Approximate values: calculated results with some random noise added.

Evaluating the complex binding energy (neutral defects, positive means attraction) for Te on As's site next to Zn on Ga's site in zinc-blende GaAs (F-43m) with approximate DFT-HSE06 gives about 1.4 eV.
With exchange and correlation described by approximate r2SCAN+rVV10 with HSE06 band edges, the conduction band step from AlSb to In2Ge2O7 for an In2Ge2O7(110)/AlSb(110) heterostructure is about -0.68 eV.
The (+5/+3) charge transition level above the VBM that approximate DFT-r2SCAN assigns to N on O's site next to interstitial Li in monoclinic HfO2 (P21/c) (remark: N_O–Li_i(+5) may not be converged) is about 0.06 eV.
Within the approximate DFT-HSE06 approximation, the complex binding energy (Fermi level at the host's own trapped hole's level, positive means attraction) for Mg on Ti's site next to Nb on Ti's site in rutile TiO2 (P42/mnm) (remark: sensitive to the host's soft mode; the host may rearrange around Mg_Ti–Nb_Ti(+1)) takes the value 0.3 eV.
The entry for I-42d ZnSnSb2(100) on R-3m CuFeO2(01-12) records the approximate r2SCAN+rVV10 with HSE06 band edges valence band step from CuFeO2 to ZnSnSb2 as about 1.0 eV.
As for Au diffusing interstitially in zinc-blende gallium monoarsenide (F-43m, charge state +1), the barrier to long-range migration in three dimensions with approximate DFT-r2SCAN comes out at about 0.5 eV.
Modelling a substitutional C impurity (Ge or Si site) at the Si0.5Ge0.5-on-Si(110) interface (sheet concentration of 1.19×10¹⁴ atoms/cm²) (remark: the alloy is an ordered stand-in) with approximate DFT-r2SCAN, one finds that the E_seg (relative to bulk Si0.5Ge0.5) is about -0.13 eV.
The approximate HSE06 + spin-orbit coupling number for the conduction band step from In0.75Al0.25As to In0.5Ga0.5As of the junction between InAlAs (In fraction 0.75) and InGaAs (In fraction 0.5), strained to In0.75Al0.25As (001) is -0.4 eV.
Based on approximate DFT-r2SCAN, the W_sep (unrelaxed) for the crystalline WAlC2/a-Al2O3 interface (remark: a learned potential made the glass) is estimated at about 1.55 J/m².
